## BaNaO4P (Pnma)
ML-DFT-r2SCAN results
average longitudinal optical (LO) phonon energy: 45.8 meV

## FFe3NiO5 (C2)
ML-r²SCAN shifted to the HSE06 gap results
refractive index at 589 nm: 2.42

## Sc2Tb (C2/m)
ML-DFT-r2SCAN results
mass density: 5.15 g cm⁻³

## Ba2S6Se (P-1)
ML-r²SCAN+rVV10 shifted to the HSE06 gap results
long-wavelength Δn: 0.44

## Ba3CrO9Ti2 (C2/m)
ML-r²SCAN+U results
vibrational contribution to the free energy at 200 K: 46.5 meV atom⁻¹

## In3Mg2Sc (Cmmm)
ML-DFT-r2SCAN results
mean imaginary part of the interband dielectric function from 800 to 2500 nm: 41.7

## LaMnZn4 (Cmce)
ML-DFT-r2SCAN results
unscreened free-carrier plasma energy ħω_p: 2.70 eV

## KO4P3 (P-1)
ML-DFT-r2SCAN results
mass density: 2.29 g cm⁻³

## Ga2MgSn (Amm2)
ML-DFT-r2SCAN results
ε_2 at 1.5 eV excluding the intraband (Drude) term: 39.3

## PtSn2(111) on cubic TaN(100)
ML-r²SCAN+rVV10 results
CPD: 1.19 eV

## gallium(II) sulfide (P-6m2), missing sulfur atom (v_{S}), at the chemical potential limit most favorable to the defect
ML-r²SCAN+rVV10 with HSE06 band edges results
remark: further charges may be stable
E_f(q = +2, E_F = E_VBM): 1.49 eV

## La2S5Th (Pnma)
ML-DFT-r2SCAN results
average longitudinal optical (LO) phonon energy: 35.7 meV